amorphous Sb33Ge11Te56 by ML-r²SCAN+rVV10 (remark: a learned potential made the glass) → Young's modulus 21.6 GPa
IGTO glass (Sn:Ga:In = 54:32:14) by ML-r²SCAN+rVV10 (remark: a learned potential made the glass) → Young's modulus 128 GPa
La-Al-O glass (cation ratio La:Al = 57:43) by ML-r²SCAN+rVV10 (remark: a learned potential made the glass) → Young's modulus 89 GPa
yttrium hafnium calcium oxide glass (Y$_{0.6}$Hf$_{0.28}$Ca$_{0.12}$O$_{1.58}$) by ML-r²SCAN+rVV10 (remark: a learned potential made the glass) → Young's modulus 115 GPa